Within ML-r2SCAN+rVV10, SrF2(111) (Fm-3m)/Ag2SeO4(011) (Fddd) (remark: this method failed a lab check) is found to have a work of separation of 0.56 J/m².
Within ML-r2SCAN+rVV10, CoB(001) (Pnma)/Ta(110) (Im-3m) (remark: this method failed a lab check) is found to have a work of separation of 5.44 J/m².
P63/mmc Ru2B3(10-12) on I41/a BaMoO4(101) was studied in ML-r2SCAN+rVV10 (remark: this method failed a lab check), where its work of separation equals 0.95 J/m².
Sc2C(0001) (P-3m1)/SrS2(112) (I4/mcm) was studied in ML-r2SCAN+rVV10 (remark: this method failed a lab check), where its work of separation equals 2.77 J/m².
Fm-3m NaI(110) on R-3m Bi2Te3(0001) was studied in ML-r2SCAN+rVV10 (remark: this method failed a lab check), where its work of separation equals 0.22 J/m².
P-4m2 AlInAs2(100) [zincblende (110)] on F-43m InP(100) was studied in ML-r2SCAN+rVV10 (remark: this method failed a lab check), where its work of separation equals 1.38 J/m².
PbSe(100) (Fm-3m)/TmIn3(111) (Pm-3m) was studied in ML-r2SCAN+rVV10 (remark: this method failed a lab check), where its work of separation equals 0.86 J/m².
I4/mmm Ba4Sb2O(001) on Pm-3m BaZrO3(100), fit 2 was studied in ML-r2SCAN+rVV10 (remark: this method failed a lab check), where its work of separation equals 1.07 J/m².
Within ML-r2SCAN+rVV10, MoP2(111) (Cmc21)/PtGe(001) (Pnma) (remark: this method failed a lab check) is found to have a work of separation of 1.99 J/m².
Sn(101) (I41/amd)/CsHgF3(100) (Pm-3m) was studied in ML-r2SCAN+rVV10 (remark: this method failed a lab check), where its work of separation equals 1.60 J/m².
ZrTe2(0001) (P-3m1)/La2O2Te(101) (I4/mmm) was studied in ML-r2SCAN+rVV10 (remark: this method failed a lab check), where its work of separation equals 0.49 J/m².
Al6Ge5(11-20) (R-3c)/NaMgF3(010) (Pnma) was studied in ML-r2SCAN+rVV10 (remark: this method failed a lab check), where its work of separation equals 0.68 J/m².
CoSn(10-10) (P6/mmm)/V2O5(001) (P21/m) was studied in ML-r2SCAN+rVV10 (remark: this method failed a lab check), where its work of separation equals 1.52 J/m².
Within ML-r2SCAN+rVV10, MgB4(100) (Pnma)/Mg3Nb6O11(0001) (P-3m1) (remark: this method failed a lab check) is found to have a work of separation of 1.90 J/m².
Cmcm TiSi2(001) on Pnnm RuP2(010) was studied in ML-r2SCAN+rVV10 (remark: this method failed a lab check), where its work of separation equals 2.19 J/m².
Fm-3m Cu(110) on Cmcm Ta3N5(001) was studied in ML-r2SCAN+rVV10 (remark: this method failed a lab check), where its work of separation equals 2.13 J/m².